Machine-learning estimates for possibly hypothetical materials (not simulated directly).

eldfellite-type NaV(SO4)2 was studied in ML-r²SCAN+U (remark: without LO-TO splitting), where its highest Γ-point phonon frequency equals 1293 cm-1.

A thulium dopant on a lead site in tetragonal PZT 25/75 [No. 107] (defect formation energy minimized over growth conditions) was studied in ML-r²SCAN with HSE06 band edges (remark: further charges may be stable), where its defect formation energy E^f for a mid-gap Fermi level equals 0.43 eV.